Source of all values: a machine-learned model estimating the named method's output, not calculations or measurements. Some random noise has been added.

Using ML-r2SCAN, we find that the solute segregation energy (energy with the dopant at its preferred interface site less that with it in the semiconductor) for the Bi-on-Si substitution at the junction of Cr3Si (A15) and SiGe(001) (remark: an idealized interface) is about -1.1 eV.
In the ML-HSE06 description of the Zr interstitial with a single O atom replacing Ge as its nearest neighbour in SiGe (F-43m) (remark: all defects neutral), the binding energy is 2.63 eV.
ML-r2SCAN puts the interfacial dopant segregation energy for As on a host lattice site at the boundary between Si(110) and a film of ScSn2 (remark: an idealized interface) at -0.8 eV.
This section concerns the 1NN complex of substitutional Al on the In site with a single Ba atom replacing Zn in crystalline InGaZnO4, with Ga and Zn ordered in rows (remark: all defects neutral), whose pairwise binding energy in ML-HSE06 is 0.6 eV.
